Task: estimate the ML-r2SCAN result for CaSc2Al2 (P2_1/m).
Answer: daylight through a 10 nm film 29.6 %

Task: estimate the ML-GW (G₀W₀@r2SCAN) result for NiSiO3 (C2/c).
Answer: predicted band gap with spin-orbit coupling 4.81 eV

Q: What does ML-r2SCAN + spin-orbit coupling give for Zn2GaSbO6 (R3)?
A: The r2SCAN gap with the coupling is 2.23 eV.

Task: estimate the ML-r2SCAN result for AgPd(ClO3)3 (P-1).
Answer: hydrostatic bulk modulus 18 GPa

Task: estimate the ML-r2SCAN result for Pr4Mn2As5 (I4mm).
Answer: resistivity times mean free path along best axis 34.0 ×10⁻¹⁶ Ω m²

Task: estimate the ML-r2SCAN result for V5MoCr6 (Cmmm) (remark: probably metallic, and in good metals electrons carry most of the heat).
Answer: minimum lattice thermal conductivity 1.18 W/(m K)

Q: What does ML-r2SCAN+rVV10 give for CsAu3Se2 (P-3m1) (300 K)?
A: The lattice thermal conductivity (c) is 0.335 W/(m K).

Task: estimate the ML-r2SCAN shifted to the HSE06 gap result for Li3AlTl3VO10 (Cmc2_1).
Answer: refractive index at long wavelengths 2.05

Q: What does ML-r2SCAN with HSE06 band edges give for VPd3/ZnSe (110) (remark: this method failed a lab check)?
A: The hole barrier is 1.34 eV.

Task: estimate the ML-r2SCAN+rVV10 result for BaCaNiC (R3m).
Answer: permittivity at 633 nm (ε1) -0.1

Task: estimate the ML-r2SCAN result for GaCr3ZrSe8 (P1) (300 K).
Answer: lattice thermal conductivity in 100 nm grains 2.53 W/(m K)

Q: What does ML-r2SCAN give for Gd2MgO (R-3m)?
A: The unscreened plasma energy of free electrons is 2.64 eV.

Q: What does ML-r2SCAN give for CrNi9Ge2 (P4/mmm)?
A: The plasmonic quality −ε1/ε2 at 633 nm is 0.45.

Task: estimate the ML-r2SCAN + spin-orbit coupling result for KCa(CO3)Cl (P2_12_12_1).
Answer: conduction spin splitting 0.0 meV

Task: estimate the ML-r2SCAN result for Ta4MoIr5 (P4/mmm).
Answer: resistivity times mean free path along worst axis 9.1 ×10⁻¹⁶ Ω m²

Q: What does ML-r2SCAN give for Hf2TaCo (P2/c)?
A: The reflectance (550 nm) is 55.9 %.